Estimates for ideal, clean interfaces

We ran ML-r²SCAN+rVV10 on Mo2B(101) [I4/mcm]/Pd7Se4(010) [P21212] and found that its interface separation energy is 3.77 J m-2.
When Cu(110) [Fm-3m]/GaP(110) [F-43m] is calculated with ML-r²SCAN+rVV10 (remark: this method failed a lab check: work of separation), the interface separation energy is 1.86 J m-2.
When V(110) [Im-3m]/In4Te3(010) [Pnnm] is calculated with ML-r²SCAN+rVV10 (remark: this method failed a lab check: work of separation), the interface separation energy is 2.04 J m-2.
When Sn(100) on a V2O5(001) substrate is calculated with ML-r²SCAN+rVV10 (remark: this method failed a lab check: a work of adhesion's change between two substrates), the work of interfacial separation per unit area is 0.65 J m-2.
We ran ML-r²SCAN+rVV10 on Ni3P(110) [I-4]/BaPd(010) [Cmcm] and found that its interface separation energy is 1.5 J m-2.
When MoO2(101) [P42/mnm]/NbGe2(0001) [P6222] is calculated with ML-r²SCAN+rVV10, the interface separation energy is 2.19 J m-2.
We ran ML-r²SCAN+rVV10 on Al(111) [Fm-3m]/BaPd(010) [Cmcm] and found that its interface separation energy is 1.32 J m-2.
When CoGe2(201) [Cmce]/Si(110) [Fd-3m] is calculated with ML-r²SCAN+rVV10 (remark: this method failed a lab check: work of separation), the interface separation energy is 2.23 J m-2.
When R-3m RbLaO2(0001) on R-3m LaCuO2(11-20) is calculated with ML-r²SCAN+rVV10, the interface separation energy is 0.37 J m-2.
When YP(100) [Fm-3m]/Ba2NF(10-14) [R-3m] is calculated with ML-r²SCAN+rVV10 (remark: this method failed a lab check: work of separation), the interface separation energy is 1.28 J m-2.
We ran ML-r²SCAN+rVV10 on Co2FeAl(111) [Fm-3m]/BaSrTi2O6(110) [I4mm] [perovskite (100)] (remark: this method failed a lab check: work of separation) and found that its interface separation energy is 1.9 J m-2.
We ran ML-r²SCAN+rVV10 on CuScO2(11-20) [P63/mmc]/BaWO4(001) [I41/a] and found that its interface separation energy is 0.98 J m-2.
We ran ML-r²SCAN+rVV10 on P4/mmm CoPt(100) on P-3m1 CaCd2Sb2(01-11) (remark: this method failed a lab check: work of separation) and found that its interface separation energy is 2.45 J m-2.
We ran ML-r²SCAN+rVV10 on BaPd(010) [Cmcm]/VB(010) [Cmcm] and found that its interface separation energy is 1.67 J m-2.
We ran ML-r²SCAN+rVV10 on Au(100) [Fm-3m]/BaMg2Bi2(10-11) [P-3m1] (remark: this method failed a lab check: work of separation) and found that its interface separation energy is 1.4 J m-2.
When Zr(0001) on a Zr-terminated SrZrO3(010) substrate is calculated with ML-r²SCAN+rVV10 (remark: this method failed a lab check: a work of adhesion's change between two substrates), the work of interfacial separation per unit area is 2.06 J m-2.